Machine-learning estimates, not calculations

Task: estimate the ML-estimated DFT-HSE06 result for the (Ti_Ga + In_Ga) complex in gallium(III) nitride.
Answer: binding energy (energy released on pairing) for neutral defects 0.05 eV

Q: What does ML-DFT-HSE06 give for the (Li_Hf + I_O) complex in monoclinic hafnia?
A: The binding energy (energy released on pairing) for I_O⁺¹ + Li_Hf⁻¹ → (I_O-Li_Hf)⁰ is 3.77 eV.